R-3m Bi(01-12) on Cmc21 K2Se3(010) by ML-r2SCAN+rVV10 with HSE06 band edges (remark: this method failed a lab check) -> n-type barrier height 0.43 eV
a-Ge38As21Sb4Se37 (at.%) by ML-r2SCAN (remark: a learned potential made the glass) -> low-frequency dielectric constant 18.4